Estimates, from a fitted model

The ML-estimated lattice constant c of PrCdTa (space group P-62m) lies near 7.46 Å.